ZrZn₄Cr₂Pt (space group Fm3̄m, no. 225), platinum vacancy diffusion, path: the easiest / ML-r2SCAN on a learned potential's paths / migration barrier: 2.3 eV
La₃RhO₆ (space group R3̄, no. 148), oxygen vacancy diffusion, ion charge: -2, path: the easiest / ML-HSE06 on a learned potential's paths / migration barrier: 1.0 eV
ZnGeO₃ (space group P1̄, no. 2), zinc vacancy diffusion, ion charge: 2, path: the easiest / ML-r2SCAN on a learned potential's paths / migration barrier: 0.9 eV
CsCuGeTe₃ (space group C222₁, no. 20), copper vacancy diffusion, ion charge: 1, path: the easiest / ML-HSE06 on a learned potential's paths / migration barrier: 0.8 eV